Surrogate-model predictions

Within ML-estimated r2SCAN+rVV10, an orthorhombic Cu3Sn(001)/double perovskite Ca3WO6(001) junction (remark: this method failed a lab check: work of separation) is found to have a work of separation of 0.92 J/m^2. Within ML-estimated r2SCAN+rVV10, a ZrSi2-type HfGe2(010)/trigonal Ho2O2Se(01-11) junction (remark: this method failed a lab check: work of separation) is found to have a work of separation of 1.58 J/m^2. Within ML-estimated r2SCAN+rVV10, a hexagonal BeO(10-10)/orthorhombic SrCaGe(001) junction is found to have a work of separation of 0.9 J/m^2. a cubic Rb2O(100)/orthorhombic ScAlO3(100) junction was studied in ML-estimated r2SCAN+rVV10, where its work of separation equals 0.76 J/m^2. Im-3m V(110) on P6/mmm YCu5(11-21) was studied in ML-estimated r2SCAN+rVV10, where its work of separation equals 3.57 J/m^2. Within ML-estimated r2SCAN+rVV10, a tetragonal Nb5Se4(100)/tetragonal Sn(101) junction is found to have a work of separation of 0.43 J/m^2. Within ML-estimated r2SCAN+rVV10, R-3m Ba2NF(10-14) on Cmc21 Cs2S3(010) is found to have a work of separation of 0.46 J/m^2. P63/mmc Cd(10-10) on Fm-3m Rh(111) was studied in ML-estimated r2SCAN+rVV10, where its work of separation equals 2.93 J/m^2. a post-perovskite CaPtO3(011)/cubic CdSe(100) junction was studied in ML-estimated r2SCAN+rVV10, where its work of separation equals 1.18 J/m^2. a tetragonal MoSi2(001)/trigonal SrMg2N2(0001) junction was studied in ML-estimated r2SCAN+rVV10 (remark: this method failed a lab check: work of separation), where its work of separation equals 1.99 J/m^2. a tetragonal CoPt(001)/cubic ScPdSb(110) junction was studied in ML-estimated r2SCAN+rVV10 (remark: this method failed a lab check: work of separation), where its work of separation equals 2.99 J/m^2. a hexagonal VP(10-10)/D022 NbGa3(101) junction was studied in ML-estimated r2SCAN+rVV10, where its work of separation equals 2.44 J/m^2.